Estimated by a model fitted to DFT

Compound	Theory	Remark	Work of separation [J m⁻²]
orthorhombic Ru₅Si₃(010) on top of hexagonal NbB₂(112̄0)	estimated r²SCAN+rVV10	-	4.29
hexagonal Ta₄AlC₃(0001) on top of B3 BeTe(110)	estimated r²SCAN+rVV10	this method failed a lab check: work of separation	2